Estimates, from a fitted model

Columns: ML-estimated Debye temperature [K]; ML-estimated melting point [K]; ML-estimated formation enthalpy [eV per atom]
Fe₀.₈Co₀.₂Zn₃ intermetallic (Pm3̄m), 354, 1100, -0.07
SmPdAs, 258, 1700, -1.26
Sr3CoPtO6, 373, 1900, -2.23
gadolinium cobalt silicide (GdCoSi₃), 431, 1600, -0.65
AgSe1.6Te0.4, 149, 710, -0.10
Cu1.43Pd0.57, 316, 1300, -0.10
Co₀.₁₆Fe₀.₈₄Sn intermetallic, 307, 1200, -0.07
AlHf₃ intermetallic, 276, 2000, -0.26
Hf₅AlSn₂ intermetallic, 255, 2000, -0.51
MgIr intermetallic, 323, 1800, -0.31
barium palladium phosphide (BaPdP₄), 277, 1300, -0.72
CeFe2Pt2, 212, 1600, -0.56
lithium iron germanide (LiFe₂Ge₃), 374, 1100, -0.19
Tm₂SnPt₂ intermetallic, 213, 1900, -1.14
Fe0.5Co0.5Sb2S4, 246, 920, -0.37
CaP₁₂Rh₄, 511, 1600, -0.66
Sm(Zn₃Ir)₄ intermetallic, 282, 1400, -0.32
lanthanum ruthenium cobalt boride (LaRu₃.₉₆Co₀.₀₄B₄), 439, 2100, -0.46
CsGeSeN, 160, 920, -0.62
CsSe₂C₃N₃, 141, 430, 0.16
Ti₃Fe₇ intermetallic, 490, 1700, -0.25
CoH2 (P42/mnm), 615, 880, 0.03
Ni₂PbAu intermetallic, 171, 1100, 0.00
B₂.₃Sb₀.₇Mo₅, 443, 2300, -0.28